| compound | symmetry | system | functional | remark | result |
|---|---|---|---|---|---|
| Ba2Al9IrPt2 | P4_2/mmc | Al_Ir–Ir_Al double antisite, charge: 0 | ML-r²SCAN | - | E_f (close antisite pair) 1.19 eV |
| B24As3P | R3m | at 300 K | ML-r2SCAN+rVV10 | - | isotopically pure κph 125 W/mK |
| GaN/In0.125Al0.375Ga0.5N heterojunction on a (10−10) In0.1875Ga0.8125N substrate | - | - | ML-HSE06 with spin–orbit coupling | this method failed a lab check | Ec(In0.125Al0.375Ga0.5N) - Ec(GaN) 0.10 eV |
| BaLaPt2Sn2 | P4mm | - | ML-r²SCAN | - | ΔHf -0.96 eV atom⁻¹ |
| Al0.8125Ga0.1875As0.8125P0.1875/In0.3125Al0.6875P heterojunction on a (110) GaAs substrate | - | - | ML-HSE06 with spin–orbit coupling | this method failed a lab check | Ec(In0.3125Al0.6875P) - Ec(Al0.8125Ga0.1875As0.8125P0.1875) -0.10 eV |
| Ti2Mo3Al5 | P21/m | (101) surface | ML-r²SCAN | - | work function Φ 4.32 eV |
| rhombohedral double perovskite Ba2BiSbO6(10-14) contacted by face-centered cubic Au(100) | - | - | ML-r2SCAN+rVV10 with HSE06 band edges | this method failed a lab check | Schottky barrier Φn 1.45 eV |
| EuPd2 | P63/mmc | - | ML-r²SCAN | - | Drude plasma frequency 2.64 eV |
| Mg6La3Co | P2_1/m | - | ML-r²SCAN | - | bulk modulus K 34.8 GPa |
| Li2S | Fm-3m | - | ML-r2SCANh | - | ΔHf -1.53 eV atom⁻¹ |
| NiAl(110)/RhSi(001) | - | - | ML-r2SCAN+rVV10 | this method failed a lab check | interfacial cleavage energy 2.86 J/m2 |
| NbH | Cmme | - | ML-GGA-PBEsol | - | ΔHf -0.28 eV atom⁻¹ |
| As2Te2O | R-3m | - | ML-G0W0 with spin-orbit coupling | - | predicted electronic band gap 0.77 eV |
| Zr3CaN3 | P4/mmm | (001) face | ML-r²SCAN | - | surface energy γ 0.90 J/m2 |
| Ba in Co at 750 K | - | - | ML-r²SCAN | - | GB segregation free energy -2.20 eV |
| C7H7Cl2N | P2_1/c | - | ML-r2SCAN+rVV10 | - | shear modulus 5.3 GPa |